the In0.5Ga0.5As/In0.9375Al0.0625As heterojunction on a (110) GaSb substrate was studied in ML-HSE06 + spin-orbit coupling (remark: this method failed a lab check), where its conduction band lineup (second layer measured from the first layer) equals 0.2 eV.
the monoclinic HfO2(111)/Hf2S(0001) interface was studied in ML-r2SCAN+rVV10 (remark: this method failed a lab check), where its work of separation equals 2.8 J/m2.
a (101)-oriented Li3 Pa1 Pu2 S6 surface (C2/m) was studied in ML-r2SCAN+D4, where its WF equals 3.0 eV.
amorphous Co61Fe23Hf16 was studied in ML-DFT (r2SCAN) (remark: a learned potential made the glass), where its formation energy equals 0.0 eV/atom.
Within ML-DFT (r2SCAN), Zr3Si on amorphous ZrO2 (remark: a learned potential made the glass) is found to have an unrelaxed work of separation of 3.8 J/m2.
Within ML-DFT (r2SCAN), Cr3W in contact with amorphous Al2O3 (remark: a learned potential made the glass; this method failed a lab check) is found to have a Φm,eff of 4.1 eV.
the interface between Ru(0001) and SiO2(111) (α-cristobalite type) was studied in ML-r2SCAN+rVV10 with HSE06 band edges, where its n-type Schottky barrier height equals 4.7 eV.
Within ML-hybrid DFT (HSE06), a (11-20)-oriented Ga3 O7 Sb1 surface (R3m) (from the bulk band edges) is found to have a VBM depth below vacuum of 9.3 eV.
Within ML-r2SCAN and r2SCAN+rVV10, Ag1 Al1 Si1 Te4 (I-4) is found to have an electronic part of the relative permittivity (εel) of 8.
Within ML-r2SCAN+D3, amorphous Ge0.11As0.11Te0.21S0.57 (remark: a learned potential made the glass) is found to have a formation energy of -0.1 eV/atom.
Within ML-r2SCAN+rVV10, 1L MoSi2N4 supported on HfN(100) is found to have an unrelaxed work of separation W_sep of 0.8 J/m2.
The (111) surface of Mg2O2 (Cmce) was studied in ML-DFT (PBEsol), where its VBM depth below vacuum equals 5.1 eV.
Within ML-DFT (r2SCAN), aluminum vanadate (AlVO4) (Cmm2) is found to have a shear elastic modulus of 118 GPa.
Within ML-r2SCAN+rVV10, a (110)-oriented Ga1 Pd2 Sr6 surface (Fmmm) is found to have a γ_surf of 0.5 J/m2.
B4 C1 Dy2 (Immm) was studied in ML-DFT (r2SCAN), where its bulk modulus K equals 171 GPa.
amorphous Si0.77P0.14Ge0.09O2.07 was studied in ML-DFT (r2SCAN) (remark: a learned potential made the glass), where its εs equals 4.1.
Ge1 Te8 (I4/mmm) was studied in ML-DFT (r2SCAN), where its shear elastic modulus equals 12 GPa.
Na2TiCdHgSe3S2 (Cmcm) was studied in ML-DFT (r2SCAN), where its shear elastic modulus equals 13 GPa.
Within ML-DFT (r2SCAN), In2 Mn4 N1 P1 (P212121) is found to have a formation energy from the elements of -0.3 eV/atom.
the YSc0.75In0.25O3/KNbO3 heterojunction on a (001) KTaO3 substrate was studied in an ML model of a dielectric-dependent hybrid + spin-orbit coupling (remark: this method failed a lab check), where its conduction band lineup (second layer measured from the first layer) equals -3.5 eV.
Na3Ni7Ti6O24 (Amm2) was studied in ML-DFT (r2SCAN), where its shear elastic modulus equals 67 GPa.
Within ML-DFT (r2SCAN), a (100)-oriented Al2 Ga1 P3 surface (Cc) is found to have a VBM depth below vacuum of 5.8 eV.
Vanadium at the Te position in O5 Sr1 Te2 (P21/c) was studied in ML-hybrid DFT (HSE06) (remark: further charges may be stable), where its (1+/0) CTL above the VBM equals 2.0 eV.
Within ML-G0W0 with spin-orbit coupling, Ga2AsP2 (P1) is found to have a predicted Eg of 1.7 eV.
Within ML-r2SCAN+U, Co1 Cr1 O5 Sr2 (Pmma) is found to have a predicted Eg of 0.8 eV.
the CaTe(100)/Co2FeSi(100) interface was studied in ML-r2SCAN+rVV10 (remark: this method failed a lab check), where its work of separation equals 1.6 J/m2.
Within ML-HSE06 on a learned potential's paths, Se_i migration in Li3 Sc2 Se6 Y1 (C2/m) (path: the easiest) is found to have a migration barrier Em of 0.3 eV.
Within ML-DFT (r2SCAN), Ge3 Zr2 (Immm) is found to have a resistivity ρ at 300 K of 34 μΩ cm.
a (131)-oriented Au5 Sn1 surface (Cmmm) was studied in ML-DFT (r2SCAN), where its WF equals 4.9 eV.
Within ML-DFT (r2SCAN), a (100)-oriented Cr6 Mn1 Na17 O36 surface (P1) is found to have a γ_surf of 0.3 J/m2.
Within ML-r2SCAN+rVV10 with HSE06 band edges, the interface between Al(001) and scheelite-type LiYF4(101) is found to have an n-type Schottky barrier height of 3.4 eV.
the Ge/amorphous Ga0.6P0.4O1.16N0.5 interface was studied in ML-r2SCAN with hybrid band edges (remark: a learned potential made the glass; this method failed a lab check), where its conduction band offset (insulator minus the semiconductor) equals 2.0 eV.